Learned estimates of DFT results (not simulated directly).

With ML-DFT-HSE06, we obtain for Gd3MgO (gadolinium magnesium oxide) in Pm-3m a predicted band gap of 0.00 eV. With ML-HSE06 + spin-orbit coupling, we obtain for a Si0.25Ge0.71875Sn0.03125/AlAs0.9375Sb0.0625 heterostructure on Si0.25Ge0.75(001) (remark: this method failed a lab check) a VBO (Si0.25Ge0.71875Sn0.03125 relative to AlAs0.9375Sb0.0625) of 0.86 eV. Calculations on V vacancy in K3VO3Se in P21/m with ML-r2SCAN with HSE06 band edges (remark: further charges may be stable) yield a (0/+) CTL above the VBM of 2.60 eV. With ML-DFT-r2SCAN, we obtain for O-terminated diamond(001) with a TaGe2 overlayer an interfacial energy σ of -1.74 J m-2. With ML-DFT-r2SCAN, we obtain for edgarbaileyite (Hg6Si2O7) an electron effective mass m* of 0.51 m0. Calculations on BaYAuTeS2 in P-1 with ML-r2SCAN+rVV10 yield a predicted band gap of 1.05 eV. Calculations on CeCdAsN in Cc with ML-DFT-r2SCAN yield a hole eff. mass of 0.80 m0. Calculations on the (001) surface of Cu3Si7Te6As3S3 in P-1 (from the bulk band edges) with ML-DFT-HSE06 yield an ionisation energy of 5.42 eV. With ML-DD-RSH-CAM, we obtain for iridium at the gallium position (IrGa) in ordered AgGaSe0.5S1.5 in C2 (remark: further charges may be stable) a (0/+) CTL above the VBM of 0.96 eV. Calculations on AcOCl in P4/nmm with ML-DFT-HSE06 yield a predicted band gap of 5.83 eV. Calculations on Hf2Ge(101) on TiSi(110) with ML-r2SCAN+rVV10 (remark: this method failed a lab check) yield a work of separation of 3.05 J m-2. Calculations on the Mo-Pd-Cu compound MoPd14Cu in P4/mmm with ML-DFT-r2SCAN (remark: without LO-TO splitting) yield a highest phonon wavenumber at q = 0 (without LO–TO splitting) of 237 cm-1. With ML-r2SCAN+U, we obtain for LiCuMnGeO4 in I-4 an incompressibility of 96 GPa. Calculations on CrAuF6 in R-3 with ML-DFT-r2SCAN yield an incompressibility of 40.9 GPa. Calculations on In0.0625Ga0.9375As/In0.25Al0.75P on In0.5Al0.5P(001) with ML-HSE06 + spin-orbit coupling (remark: this method failed a lab check) yield a VBO (In0.0625Ga0.9375As relative to In0.25Al0.75P) of 0.83 eV. Calculations on BaMg2S3 in Cmcm with ML-r2SCAN+rVV10 (remark: without LO-TO splitting) yield a highest phonon wavenumber at q = 0 (without LO–TO splitting) of 414 cm-1.